Surrogate-model predictions

[ML-estimated r2SCAN+rVV10] FeRh(100) [Pm3̄m] on a Xe(110) [Fm3̄m] substrate (remark: this method failed a lab check: work of separation): ideal work of separation (W_sep) = 0.3 J m-2
[ML-estimated r2SCAN+rVV10] LiZn(110) [Fd3̄m] on a Ni₃Se₂(101̄1) [R32] substrate: ideal work of separation (W_sep) = 1.6 J m-2
[ML-estimated r2SCAN+rVV10] CaO₂H₂(0001) [P3̄m1] on an Al₂O₃(0001) [R3̄c] substrate: ideal work of separation (W_sep) = 1.2 J m-2
[ML-estimated r2SCAN+rVV10] TiRu(111) [Pm3̄m] on an InGaO₃(0001) [P6₃/mmc] substrate (remark: this method failed a lab check: work of separation): ideal work of separation (W_sep) = 2.6 J m-2
[ML-estimated r2SCAN+rVV10] Pm-3m NiAl(110) on I-42d CuInS2(101) (remark: this method failed a lab check: work of separation): ideal work of separation (W_sep) = 1.2 J m-2
[ML-estimated r2SCAN+rVV10] HoTl(111) [Pm3̄m] on a Ti₂GaN(0001) [P6₃/mmc] substrate: ideal work of separation (W_sep) = 3 J m-2
[ML-estimated r2SCAN+rVV10] AlInP₂(112) [P4̄m2] [zincblende (110)] on a ZnAl₂O₄(110) [Fd3̄m] substrate: ideal work of separation (W_sep) = 1.5 J m-2
[ML-estimated r2SCAN+rVV10] Ir(100) [Fm3̄m] on a KHgF₃(110) [Pm3̄m] substrate (remark: this method failed a lab check: work of separation): ideal work of separation (W_sep) = 1.9 J m-2
[ML-estimated r2SCAN+rVV10] Pb(100) [Fm3̄m] on a SiTe₂(011̄1) [P3̄m1] substrate: ideal work of separation (W_sep) = 0.4 J m-2
[ML-estimated r2SCAN+rVV10] TaNi₃(100) [Pmmn] on a TmMg(110) [Pm3̄m] substrate: ideal work of separation (W_sep) = 3.7 J m-2
[ML-estimated r2SCAN+rVV10] Ti₂O(011̄1) [P3̄m1] on a KO(111) [Cmce] substrate (remark: this method failed a lab check: work of separation): ideal work of separation (W_sep) = 0.3 J m-2
[ML-estimated r2SCAN+rVV10] Nb(110) [Im3̄m] on a PbTiO₃(110) [Pm3̄m] substrate (remark: this method failed a lab check: work of separation): ideal work of separation (W_sep) = 3 J m-2
[ML-estimated r2SCAN+rVV10] V₃S(110) [I4̄2m] on a Ti₄O₅(001) [I4/m] substrate: ideal work of separation (W_sep) = 2.4 J m-2
[ML-estimated r2SCAN+rVV10] WC(101̄0) [P6̄m2] on a CdSe(100) [F4̄3m] substrate (remark: this method failed a lab check: work of separation): ideal work of separation (W_sep) = 1.2 J m-2
[ML-estimated r2SCAN+rVV10] Ti₆Ge₅(110) [Ibam] on a Ni₃C(011̄2) [R3̄c] substrate: ideal work of separation (W_sep) = 4.3 J m-2
[ML-estimated r2SCAN+rVV10] 6H SiC(0001)B on a LiO(0001) [P6₃/mmc] substrate: ideal work of separation (W_sep) = 4.9 J m-2
[ML-estimated r2SCAN+rVV10] TaAs₂(201̄) [C2/m] on a GdNbO₄(010) [C2/c] substrate (remark: this method failed a lab check: work of separation): ideal work of separation (W_sep) = 0.6 J m-2
[ML-estimated r2SCAN+rVV10] ThRh₃(111) [Pm3̄m] on a FeNi₃(111) [Pm3̄m] substrate: ideal work of separation (W_sep) = 3.8 J m-2
[ML-estimated r2SCAN+rVV10] Rh₂P(111) [Fm3̄m] on a Hf₂S(101̄0) [P6₃/mmc] substrate: ideal work of separation (W_sep) = 2.5 J m-2
[ML-estimated r2SCAN+rVV10] TiGe₂(111) [Fddd] on a Ca₂Si(001) [Pnma] substrate (remark: this method failed a lab check: work of separation): ideal work of separation (W_sep) = 1.6 J m-2
[ML-estimated r2SCAN+rVV10] Ti₃AlC(110) [Pm3̄m] on an AgInS₂(110) [I4̄2d] substrate (remark: this method failed a lab check: work of separation): ideal work of separation (W_sep) = 3.3 J m-2
[ML-estimated r2SCAN+rVV10] P6/mmm YCo5(10-10) on Pmn21 Cu2MgSiSe4(010) (remark: this method failed a lab check: work of separation): ideal work of separation (W_sep) = 1.5 J m-2
[ML-estimated r2SCAN+rVV10] TiC(100) [Fm3̄m] on a Pt(111) [Fm3̄m] substrate: ideal work of separation (W_sep) = 3.6 J m-2
[ML-estimated r2SCAN+rVV10] GaP(110) [F4̄3m] on an Ag₂O(110) [Pn3̄m] substrate: ideal work of separation (W_sep) = 1.5 J m-2